Estimates, from a fitted model

# ML-estimated Debye temperature θ_D [K]; ML-estimated shear modulus [gigapascals]; ML-estimated highest zone-centre phonon frequency [cm⁻¹]; ML-estimated Young's modulus [gigapascals]; ML-estimated linear thermal expansion coefficient [10⁻⁶/K]
Al5Ag6: 298 37 280 106 19.2
EuSnIr: 199 41 200 105 12.2
YNiPS (P4/nmm): 391 58 370 152 12.5
EuCrSb$_3$: 193 25 220 63 14.5
ordered TcI$_{0.5}$Cl$_{6.5}$: 150 5.7 460 14.4 35.8
Na$_{0.8}$H$_{0.2}$RuO$_2$: 417 50 950 133 13.4
PrCuPt (P$\bar{6}$2m): 195 28 180 77 13.4
Sm$_2$Hf$_2$O$_7$: 459 90 770 235 8.4
CrFeSi: 619 120 430 301 11.0
CoSi$_2$Mo$_2$: 522 130 490 344 8.4
Eu$_2$CdPd$_6$S$_9$: 250 30 370 78 10.5
CsIn$_{0.85}$Fe$_{0.15}$Te$_2$ (C2/c): 118 7.9 200 20.6 23.1
K$_6$W$_5$V$_2$O$_{23}$: 281 22 1100 57 18.1
NiSb$_3$: 239 40 230 105 11.8
Sb1.8Pb0.2Pt: 246 50 200 132 10.1
Lu6GeS5: 277 53 300 132 11.8
Nb$_{20.2}$Cr$_{0.2}$Ru$_{5.7}$Ge$_{3.9}$: 403 100 300 264 7.6
SbSe$_2$: 172 14 250 35.4 17.6
DyTi$_3$O$_2$: 430 79 470 200 9.9
Eu4Lu: 121 10 110 23.2 28.6
Na(CoSe)2: 221 19 280 50 24.3
NaI$_3$Cl$_4$: 123 4.6 290 12.4 41.0
BaCu$_2$SnTe$_2$S$_2$: 216 20 320 52 12.3
SrGe$_2$Ir$_2$ (I4/mmm): 282 67 260 164 12.1
Ti6Ni7Al16: 547 90 410 223 12.1
La$_3$Ni$_{1.323}$Co$_{0.567}$Sn$_7$: 244 36 210 93 14.9
BaFe$_2$Sb$_2$ (I4/mmm): 243 30 230 78 15.0
RbHfReMo$_2$O$_{12}$: 259 22 1100 54 12.8
NiSiMo$_4$ (P4/mcc): 440 120 410 316 7.8
Ni0.2Ir0.8: 380 170 210 439 7.7
LaS$_{13}$: 196 7.7 530 19.7 21.4
LaSiRh: 210 21 350 59 8.4